Surrogate-model predictions

We ran ML-HSE06 on Sr on Mg's site next to Te on O's site in rock-salt MgO and found that its neutral binding energy is 0.23 eV.
We ran ML-HSE06 on a Mg atom occupying a Zn site paired with Mn on the Zn site in zinc-blende ZnTe (remark: shallow levels aren't counted) and found that its +1/0 level, VBM-referenced is 0.12 eV.
When the Hf_In-V_As pair in In0.5Ga0.5As, with In and Ga in alternate (001) planes (the real alloy is mostly random) is calculated with ML-HSE06, the binding energy (positive if they attract) (Fermi level at the valence band's top) is -0.35 eV.
When the nearest-neighbour pair of the V_O defect and one Al atom in place of a host O atom in α-Al2O3 is calculated with surrogate HSE06, the binding energy (positive if they attract) (Fermi level at the valence band's top) is -2.24 eV.
When Sb on Si's site next to interstitial vanadium (V, which isn't a vacancy) in diamond cubic Si [Fd-3m] is calculated with ML-estimated HSE06 hybrid DFT, the association energy ((Sb(Si)–vanadiumᵢ)¹⁺ formed from Sb(Si)¹⁺ + vanadiumᵢ⁰, energy released on pairing) is 0.15 eV.
We ran surrogate HSE06 on a single Zn atom replacing Ga directly beside Na at an interstitial site in beta-Ga2O3 [C2/m] and found that its fixed-charge binding energy (q = 0) is 0.72 eV.
When selenium replacing a germanium atom beside indium at a silicon site in SiGe, ordered as zinc blende (the real alloy is random) is calculated with ML-predicted HSE06 (remark: shallow levels aren't counted), the thermodynamic charge transition level (0/-1) from the valence band is 1.08 eV.
When interstitial Pt carrying total charge +2 in Si2N2O (orthorhombic) is calculated with ML-predicted HSE06, the long-range migration barrier is 0.93 eV.